In La2Tm2GeS7 the ML-estimated shear modulus G is 38.8 GPa at room temperature.
The ML-estimated nanoindentation hardness of SnP10Pd4, for what it's worth, is 12.4 GPa.
Ga2.01Si0.99Mo5 (No. 140); ML-estimated in-plane lattice constant; 9.03 Angstrom
HoB2CO2 exhibits an ML-estimated elastic constant C11 of 280 GPa.
Al2Nb3C sample notes — ML-estimated bulk modulus should be 197 GPa.
Parameter used for Rb3GaSb2 — ML-estimated ionization potential I_p: 2.45 electronvolts
It is known that KNbGeO5 has an ML-estimated ε_∞ of 3.81.
The accepted ML-estimated heat conductivity of P2SCl12O is 1.26 W/(m K).
Correction: the ML-estimated shear modulus of Si13Er is 57 GPa.
The ML-estimated band gap of Rb2AgBi(ClBr2)2 takes the value 2.34 eV.
<!-- Rb2NaInSeCl10 ML-estimated band gap E_g: 3.5 eV -->
Reminder to self: ML-estimated band-gap energy of Rb2AgI0.45Sb0.55Br6 = 2.4 eV.